ML estimates (not simulated directly).

Formula, Space group, Functional, Energy of the lowest non-ferromagnetic order relative to the ferromagnetic state [meV per magnetic atom]
Ni6Co2S9, P-31m, ML-hybrid DFT (HSE06), -65
Ba12U2Mn3Pb3O25, "Pm-3m, cubic", ML-r2SCAN+U, -5
Mn2Al4Fe15Ag3, "P4/mmm, tetragonal", ML-DFT (r2SCAN), 2
Ni2Bi4P4Pt5, "P-3m1, trigonal", ML-r2SCAN+rVV10, 0